Compound & Symmetry & System & Theory & Remark & Result \\
\hline
CaAuAl & P-6m2 & (11-20) surface plane & ML-r2SCAN & - & electron work function 3.59 eV \\
ZrNi2Ga on top of AlN(0001) & - & - & ML-r2SCAN & - & interface energy E_int 1.75 J/m^2 \\
AgRhS2 & R-3m & - & ML-r2SCAN & - & high-frequency dielectric constant 11.8 \\
AgZn3Ti3NbO12 & R3 & - & ML-r²SCANh & without LO-TO splitting & highest Γ-point phonon frequency 822 cm^-1 \\
ordered Hf0.5Zr1.5Au & I4/mcm & (101) surface plane & ML-r2SCAN & - & electron work function 3.70 eV \\
Cs2EuBr4 & I4/mmm & - & ML-r²SCAN+rVV10 & - & m_e* 0.43 m_0 \\
cadmium in rhodium at 600 K & - & - & ML-r2SCAN & - & grain boundary segregation free energy -0.60 eV \\
SrCuBi & P63/mmc & - & ML-r²SCAN+rVV10 & - & predicted band gap 0.00 eV \\
Ta2Nb12Co2Si & R-3m & - & ML-r2SCAN & - & predicted band gap 0.00 eV \\
HgHfO3 & R3c & - & ML-r2SCAN & without LO-TO splitting & highest Γ-point phonon frequency 740 cm^-1 \\
Zn0.125Cd0.875Se/MgSe0.875Te0.125 on In0.625Al0.375As(001) & - & - & ML-HSE06 + SOC & this method failed a lab check & valence band step from MgSe0.875Te0.125 to Zn0.125Cd0.875Se 0.45 eV \\
Cs2Ag2HfSe4 & C222 & - & ML-r²SCAN+rVV10 & - & effective mass of a hole (m*_h) 0.99 m_0 \\